Estimates, from a fitted model

Table. ML-estimated transverse sound velocity [km s⁻¹].
Cu0.89Ag0.11InTe2 is 1.80